Pb2Ac in Cmcm, no. 63
functional: ML-r2SCAN
average linear thermal expansivity at T = 300 K: 17 ppm/°C

AuPO4 in C2/c, no. 15
functional: ML-r2SCAN, quasi-harmonic to first order
mean linear thermal expansion coefficient at 300 K from r2SCAN: 10 ppm/°C

Pd3W in P-6m2, no. 187
functional: ML-r2SCAN
average linear thermal expansivity at T = 300 K: 11 ppm/°C

Zn3Rh in I4/mmm, no. 139
functional: ML-r2SCAN, quasi-harmonic to first order
mean linear thermal expansion coefficient at 300 K from r2SCAN: 14 ppm/°C